Machine-learning estimates, not calculations

compound & space group & case & method & remark & result \\
\hline
α-quartz SiO2 & - & Cu occupying one Si site and one P atom in place of a host O atom on neighbouring sites & estimated HSE06 & shallow levels aren't counted & position of the +1/0 level above the VBM 2.56 eV \\
zinc-blende ZnS & - & Te occupying one S site and the N-on-S substitution side by side & estimated HSE06 & - & binding energy (positive if they attract) (Fermi level at the valence band's top) 1.12 eV \\
hexagonal GaN & - & Cl at a N site beside Cd at a Ga site & ML-predicted HSE06 & - & binding energy for Cd_Ga(-1) + Cl_N(+2) → Cd_Ga–Cl_N(+1) 1.36 eV \\
monoclinic HfO2 & - & niobium substituting for hafnium next to an extra, interstitial fluorine atom & ML-estimated HSE06 & - & defect-pair binding energy for Nb_Hf(0) + F_i(-1) → Nb_Hf–F_i(-1) 0.14 eV \\
β-Ga2O3 & - & substitutional Sn on the Ga sublattice beside a Sc_Ga substitution & ML-predicted HSE06 & - & binding energy (positive if they attract) (between neutral defects) 0 eV \\
Si2N2O & Cmc21 & Pd migration by the interstitial mechanism, orthorhombic, charge +2 & ML-r2SCAN & - & diffusion barrier 0.59 eV \\
monoclinic ZrO2 & P21/c & Mo_Zr-Sc_Zr complex & estimated HSE06 & - & stabilization energy of the pair in Mo_Zr(+2) + Sc_Zr(0) → Mo_Zr–Sc_Zr(+2) 0.18 eV \\
wurtzite BeO & - & substitutional zirconium on the beryllium sublattice beside fluorine substituting for oxygen & surrogate HSE06 & - & binding energy at E_F = the conduction band's bottom 2.37 eV \\
MgO & Fm-3m & vacancy-mediated C diffusion, rock-salt, on Mg's site, paired with a vacancy of Mg, charge -2 & ML-predicted HSE06 & - & migration energy 2.63 eV \\
zinc-blende CdTe & F-43m & As_Te-P_Te complex & ML-HSE06 & shallow levels aren't counted & transition level above valence band (0/-2) 0.57 eV \\
diamond cubic Si & - & Ge on Si's site next to a vacancy of Si & ML-estimated HSE06 & - & complex binding energy, Ge_Si(0) + v_Si(-2) → Ge_Si–v_Si(-2) 0.39 eV \\
β-Si3N4 & P63/m & Cd_Si-O_i pair & ML-estimated HSE06 & shallow levels aren't counted & thermodynamic -2/-4 level above the valence band 3.34 eV \\